Estimates, from a fitted model

# ML-estimated lattice constant a [ångströms]; ML-estimated formation enthalpy [eV per atom]
Dy6WO12 (space group R-3, No. 148) = 9.77, -3.6
Dy3Fe3Ga2N (space group P-62m, No. 189) = 6.75, -0.63
Gd6Ta3.9Nb0.1Al43 (space group P63/mcm) = 10.16, -0.30
ErH3CSO7 (space group P4_3, No. 78) = 7.10, -1.8
ZrAlMn2 (space group Fm-3m, No. 225) = 6.254, -0.39
Sn(SO3)2 (space group Pa-3, No. 205) = 7.95, -1.4
Bi3.79S2.84Se0.16 (space group R-3m, No. 166) = 4.150, -0.27
Hf8O3N (space group R-3m, No. 166) = 4.446, -1.8
Pr2Mn17C1.239Si0.531 (space group R-3m, No. 166) = 8.48, -0.15
SrMg2Si2 (space group I4/mmm, No. 139) = 4.499, -0.38
EuAsIrO (space group P4/nmm, No. 129) = 4.109, -1.7
Mn4Pd8S (space group I4/mmm, No. 139) = 5.416, -0.39
PdNi5 (space group P6/mmm) = 3.515, -0.03
Fe7NF12 (space group R-3, No. 148) = 7.54, -2.2
Tm3InC (space group Pm-3m, No. 221) = 4.695, -0.71
AuBaF2FeO3 (space group P-62c) = 5.577, -2.0